{"compound": "Hf3NiY2Zr3", "space_group": "P-62m, #189", "method": "ML-DFT (r2SCAN)", "reflectivity (450 nm) [%]": 53}
{"compound": "CaInPt4", "space_group": "F-43m, #216", "method": "ML-DFT (r2SCAN)", "reflectivity (450 nm) [%]": 60}
{"compound": "Ga5LaNi2", "space_group": "Immm, #71", "method": "ML-DFT (r2SCAN)", "reflectivity (450 nm) [%]": 53}
{"compound": "MgSb5Sc4", "space_group": "P4/mmm, #123", "method": "ML-DFT (r2SCAN)", "reflectivity (450 nm) [%]": 47}
{"compound": "CuMgPd5Sn3Zr7", "space_group": "Pbam, #55", "method": "ML-DFT (r2SCAN)", "reflectivity (450 nm) [%]": 47}
{"compound": "Fe2Ge3NiSr2", "space_group": "Amm2, #38", "method": "ML-DFT (r2SCAN)", "reflectivity (450 nm) [%]": 42}
{"compound": "NaCaAuHgAs2", "space_group": "P21/m", "method": "ML-DFT (r2SCAN)", "reflectivity (450 nm) [%]": 45}
{"compound": "Al2Ga4Y3", "space_group": "C2/m, #12", "method": "ML-DFT (r2SCAN)", "reflectivity (450 nm) [%]": 48}
{"compound": "Ga3MgSc", "space_group": "P2_1/m, #11", "method": "ML-DFT (r2SCAN)", "reflectivity (450 nm) [%]": 63}
{"compound": "CaGa3Pd4Sc2", "space_group": "P-4m2, #115", "method": "ML-DFT (r2SCAN)", "reflectivity (450 nm) [%]": 45}
{"compound": "GdCoSn", "space_group": "P63/mmc", "method": "ML-DFT (r2SCAN)", "reflectivity (450 nm) [%]": 42}
{"compound": "Ca2Fe17", "space_group": "R-3m, #166", "method": "ML-DFT (r2SCAN)", "reflectivity (450 nm) [%]": 51}
{"compound": "ZrMnRu4Ga4", "space_group": "P4/mmm", "method": "ML-DFT (r2SCAN)", "reflectivity (450 nm) [%]": 48}
{"compound": "Ni8SrU2", "space_group": "C2/m, #12", "method": "ML-DFT (r2SCAN)", "reflectivity (450 nm) [%]": 57}
{"compound": "Co3Mg12Ru5", "space_group": "P-6m2, #187", "method": "ML-DFT (r2SCAN)", "reflectivity (450 nm) [%]": 57}
{"compound": "NpNi2Ge2", "space_group": "I4/mmm", "method": "ML-DFT (r2SCAN)", "reflectivity (450 nm) [%]": 39}
{"compound": "AgAl4MgSr2", "space_group": "Amm2, #38", "method": "ML-DFT (r2SCAN)", "reflectivity (450 nm) [%]": 59}
{"compound": "Ca2Ge4Pt3Rh", "space_group": "P-4m2, #115", "method": "ML-DFT (r2SCAN)", "reflectivity (450 nm) [%]": 50}
{"compound": "Ca2LiPt3", "space_group": "P6/mmm, #191", "method": "ML-DFT (r2SCAN)", "reflectivity (450 nm) [%]": 49}
{"compound": "CGd6Sb2", "space_group": "C2/m, #12", "method": "ML-DFT (r2SCAN)", "reflectivity (450 nm) [%]": 36}
{"compound": "Ag2Rh6SnTe5", "space_group": "I4mm, #107", "method": "ML-DFT (r2SCAN)", "reflectivity (450 nm) [%]": 47}
{"compound": "Ga2Nb6Ni", "space_group": "P-62m, #189", "method": "ML-DFT (r2SCAN)", "reflectivity (450 nm) [%]": 53}
{"compound": "Ti6CN2", "space_group": "R-3m", "method": "ML-DFT (r2SCAN)", "reflectivity (450 nm) [%]": 45}
{"compound": "Ti8Zn3Ir3PdAu", "space_group": "Fmmm", "method": "ML-DFT (r2SCAN)", "reflectivity (450 nm) [%]": 46}